| compound | symmetry | system | functional | E_vac − E_VBM [eV] |
|---|---|---|---|---|
| barium lanthanum oxide BaLa2O4 | Fd-3m | (211) face | ML-r2SCAN+rVV10 | 3.4 |
| GeTa2O7(010) surface | P2/c | - | ML-r2SCAN | 8.0 |
| zinc gallium oxide ZnGa2O4 | P2_1/c | (010) face | ML-r2SCAN | 7.1 |
| lead iodide PbI2 | P-3m1 | (0001) face | ML-r2SCAN+rVV10 | 6.5 |
| CaTe | Fm-3m | (100) surface | ML-r2SCAN+rVV10 | 4.9 |
| Zr6Sn16TaTcO48 | P-31m | (10-11) surface | ML-r2SCAN | 5.4 |
| Sr2CdZn2Se5 | Cmc21 | (100) surface | ML-r2SCAN+rVV10 | 5.4 |
| In3As5F12(10-10) surface | P6_3mc | - | ML-r2SCAN+rVV10 | 5.8 |